Si(111) with a PdBi₂ overlayer, with segregated Sn by ML-DFT (r2SCAN) => areal energy density of the interface 0.49 J m-2
orthorhombic Y₃Ge₄ [Cmcm], neutral germanium vacancy (V_Ge), Ge-rich limit by ML-DFT (r2SCAN) => formation energy 1.12 eV
hexagonal Sr₂CaNbN [P6̄m2] by ML-DFT (r2SCAN) => resistivity ρ at 300 K 23.2 μΩ cm
melt-quenched amorphous MgO-ZnO-GeO₂-SnO₂ (molar ratio 47:36:12:5) by ML-DFT (r2SCAN) (remark: a learned potential made the glass) => εs 11.1